Estimates for ideal, clean interfaces

cubic AuZn(110) on an anti-ThCr2Si2-type Gd2BiO2(103) substrate by surrogate r2SCAN+rVV10 -> interfacial work of separation 1.2 J/m2
rhombohedral NaScO2(0001) on a 4H SiC(0001)A substrate by surrogate r2SCAN+rVV10 -> interfacial work of separation 1.06 J/m2
Td-TaIrTe4(001) on a rhombohedral SrSn2As2(0001) substrate by surrogate r2SCAN+rVV10 -> interfacial work of separation 0.36 J/m2
cubic ZnGa2O4(100) on a tetragonal InGaP2(100) [zincblende (110)] substrate by surrogate r2SCAN+rVV10 -> interfacial work of separation 1.87 J/m2